According to ML-r²SCAN+rVV10, TlBi25O39 [P1] has a hole effective mass of 6.8 m0.